Within ML-TASK, Mo2O4(P2O7) (#9) is found to have a predicted band gap of 3.0 eV.
Al2SiO5 (#15) was studied in ML-r2SCAN meta-GGA, where its predicted band gap equals 6.8 eV.
Ta3W4Mo (#123) was studied in ML-r2SCAN meta-GGA, where its predicted band gap equals 0.0 eV.
Within ML-r2SCAN meta-GGA, Ba3Ga6CuAg6Ir4 (#164) is found to have a predicted band gap of 0.0 eV.
TlCd3O(OH)4F3 (#1) was studied in ML-r2SCAN+rVV10, where its predicted band gap equals 1.5 eV.
Within ML-r2SCAN+rVV10, V36H36As2Au2 (#150) is found to have a predicted band gap of 0.0 eV.
Mn2CuNa (P4mm) was studied in ML-r2SCAN meta-GGA, where its predicted band gap equals 0.0 eV.
Within ML-r2SCAN meta-GGA, LuB4C3N (#12) is found to have a predicted band gap of 0.4 eV.